Output of a DFT surrogate:

1. Al0.6875Ga0.3125P/AlAs0.5P0.5 on GaAs(001): ML-HSE06 + SOC (remark: this method failed a lab check) valence band offset Ev(Al₀.₆₈₇₅Ga₀.₃₁₂₅P) − Ev(AlAs₀.₅P₀.₅) 0.02 eV
2. SrWON₂ [P1], Na atom occupying a Sr lattice site: ML-r²SCAN with HSE06 band edges (remark: further charges may be stable) (0/-) CTL above the VBM 0.06 eV